Task: estimate the ML-r2SCAN+rVV10 result for the (118) surface of Bi3O2S3 [I4/mmm] (from the bulk band edges).
Answer: valence band maximum below the vacuum level 4.56 eV

Task: estimate the ML-r2SCAN with hybrid band edges result for amorphous Ca0.6Al0.4O1.2 on InGaAs2 (remark: a learned potential made the glass; this method failed a lab check).
Answer: electron barrier height 2.72 eV

Q: What does ML-r2SCAN+U give for Sc8CO7 [Fm-3m]?
A: The bulk modulus K is 182 GPa.

Q: What does ML-r2SCAN, quasi-harmonic to first order give for Sn3Co14Fe2Y3 [Cmcm]?
A: The r2SCAN-calculated average linear thermal expansivity at T = 300 K is 12.2 10⁻⁶/K.

Task: estimate the ML-r2SCAN+rVV10 result for the spinel-type ZnGa2O4(001)/Bi(0001) interface (remark: this method failed a lab check).
Answer: ideal work of separation 0.49 J/m²

Q: What does ML-DFT-LDA give for the (001) surface of RhZn [P4/nmm]?
A: The work function Φ is 4.03 eV.

Task: estimate the ML-HSE result for the (001) facet of TiSrO3 [P21/m] (from the bulk band edges).
Answer: valence band maximum below the vacuum level 6.80 eV

Task: estimate the ML-r2SCAN+rVV10 result for the (101) facet of LaGeTe3 [Pm].
Answer: valence band maximum below the vacuum level 5.01 eV

Task: estimate the ML-r2SCAN+rVV10 with HSE06 band edges result for Ni on Te's site in MgNiTe2 [P-4m2] (in the growth that favours it most) (remark: further charges may be stable).
Answer: defect formation energy at mid-gap 2.62 eV

Task: estimate the ML-r²SCAN result for IrO2 on AlGaN2(0001).
Answer: areal energy density of the interface -2.62 J/m²

Q: What does ML-r²SCAN give for lanthanum in silver at 700 K?
A: The free energy of grain boundary segregation is -0.91 eV.

Q: What does ML-r2SCAN with HSE06 band edges give for a Si_i center in Si [Fd-3m] (under the most favorable growth conditions for the defect) (remark: further charges may be stable)?
A: The defect formation energy at mid-gap is 3.76 eV.

Task: estimate the ML-r²SCAN result for amorphous Te89Ti11 oxide (remark: a learned potential made the glass).
Answer: ΔE_form -1.56 eV atom⁻¹

Q: What does ML-r2SCAN+U give for KLiMn(CO3)(PO4) [P21]?
A: The ΔEf is -2.21 eV atom⁻¹.

Q: What does ML-r2SCAN+rVV10 give for BiCe3K4Se8 [Pca21] (temperature: 300)?
A: The average lattice thermal conductivity κL at 300 K without isotope scattering (Boltzmann transport equation, r2SCAN) is 1.19 W/(m·K).

Q: What does ML-r²SCAN give for melt-quenched amorphous (In2O3)0.29(SiO2)0.503(SnO2)0.206 (remark: a learned potential made the glass)?
A: The ε(0) is 10.5.